Learned estimates of DFT results for materials that may not exist (not calculations).

PtAu2Al6 in Immm; ML-r²SCAN; minimum unscreened plasma energy over polarizations 7.35 eV
IrNbB4 in I-4m2, no. 119; ML-r²SCAN; reflectance at 450 nm 50.5 %